Surrogate-model predictions

Task: estimate the surrogate r2SCAN+rVV10 result for the tetragonal MoO2(100)/cubic TmMg(100) interface.
Answer: work of separation 3.69 J/m²

Task: estimate the surrogate r2SCAN+rVV10 result for P63/mmc Ru(10-11) on P63mc CdSe(10-10) (remark: this method failed a lab check: work of separation).
Answer: work of separation 1.81 J/m²

Q: What does surrogate r2SCAN+rVV10 give for the hexagonal NbN(10-10)/rhombohedral Ba3As2O8(0001) interface (remark: this method failed a lab check: work of separation)?
A: The work of separation is 0.47 J/m².

Task: estimate the surrogate r2SCAN+rVV10 result for Al3Sc(111) bonded to Ta2Si(101) (remark: this method has passed no lab check, and failed one on pairs that react).
Answer: work of separation 3.16 J/m²

Task: estimate the surrogate r2SCAN+rVV10 result for the hexagonal Ta4AlC3(0001)/cubic LuMg(111) interface.
Answer: work of separation 3.26 J/m²

Task: estimate the surrogate r2SCAN+rVV10 result for the CsCl-type TiRe(100)/orthorhombic NbB(001) interface.
Answer: work of separation 6.08 J/m²

Q: What does surrogate r2SCAN+rVV10 give for the orthorhombic perovskite SrRuO3(100)/cubic CaF2(110) interface (remark: this method failed a lab check: work of separation)?
A: The work of separation is 1.22 J/m².

Task: estimate the surrogate r2SCAN+rVV10 result for Pnma Co2Si(100) on Fm-3m Na2Te(110) (remark: this method failed a lab check: work of separation).
Answer: work of separation 1.19 J/m²

Q: What does surrogate r2SCAN+rVV10 give for Pm-3m HoHg(100) on P63/mmc Be(0001)?
A: The work of separation is 2.72 J/m².

Task: estimate the surrogate r2SCAN+rVV10 result for Nb(110) bonded to B2O3(01−11) (remark: this method failed a lab check: a work of adhesion's change between two substrates).
Answer: work of separation 0.98 J/m²

Task: estimate the surrogate r2SCAN+rVV10 result for the hexagonal MoC(10-10)/tetragonal TaO2(110) interface.
Answer: work of separation 2.5 J/m²

Q: What does surrogate r2SCAN+rVV10 give for the CaF2-type NiSi2(110)/hexagonal Nd(0001) interface?
A: The work of separation is 2.86 J/m².